Estimated by a model fitted to DFT

Calculations on Cmcm TiSi2(001) on I-42d CuInSe2(101) with surrogate r2SCAN+rVV10 (remark: this method failed a lab check: work of separation) yield a work of separation of 1.34 J/m2. Calculations on F-43m CuCl(110) on Ia-3 Lu2O3(110) with surrogate r2SCAN+rVV10 yield a work of separation of 1.11 J/m2.